Surrogate-model predictions (not first-principles results)

We ran ML-r²SCAN+rVV10 on FeScSe3 (space group P2_1/m) and found that its me* is 3 m_0.

We ran ML-r²SCAN+rVV10 on Ga2AgHgCl6 (space group I4/mmm) and found that its me* is 3 m_0.

We ran ML-r²SCAN+rVV10 on Sr6TiSi5O18 (space group C2) and found that its me* is 17 m_0.

We ran ML-r²SCAN+rVV10 on HfN2S6 (space group R3) and found that its me* is 2.2 m_0.

We ran ML-r²SCAN+rVV10 on C9H11S3O4 (space group P31m) and found that its me* is 7 m_0.

When Na2Co(SO4)2·2H2O (space group P-1) is calculated with ML-r²SCAN+U, the me* is 41 m_0.

When C6H14INO3Ba (space group P-1) is calculated with ML-r²SCAN+rVV10, the me* is 1.9 m_0.

We ran ML-DFT (r2SCAN) on Fr3Pb2Nb7O21 (space group P-1) and found that its me* is 2.5 m_0.